Output of a DFT surrogate for possibly hypothetical materials:

[ML-r2SCAN] germanium in copper at 900 K: free energy of segregation to grain boundaries = -0.4 eV
[ML-r2SCAN] bismuth in molybdenum at 600 K: free energy of segregation to grain boundaries = -1.6 eV
[ML-r2SCAN] boron in tungsten at 400 K: free energy of segregation to grain boundaries = -3.4 eV
[ML-r2SCAN] manganese in nickel at 650 K: free energy of segregation to grain boundaries = -0.2 eV
[ML-r2SCAN] mercury in molybdenum at 550 K: free energy of segregation to grain boundaries = -1.3 eV
[ML-r2SCAN] lanthanum in molybdenum at 700 K: free energy of segregation to grain boundaries = -2.1 eV
[ML-r2SCAN] calcium in copper at 650 K: free energy of segregation to grain boundaries = -1.4 eV
[ML-r2SCAN] iodine in platinum at 700 K: free energy of segregation to grain boundaries = -1.0 eV
[ML-r2SCAN] barium in platinum at 600 K: free energy of segregation to grain boundaries = -2.0 eV
[ML-r2SCAN] thallium in silver at 800 K: free energy of segregation to grain boundaries = -0.2 eV
[ML-r2SCAN] oxygen in rhodium at 800 K: free energy of segregation to grain boundaries = -1.1 eV
[ML-r2SCAN] calcium in copper at 700 K: free energy of segregation to grain boundaries = -1.3 eV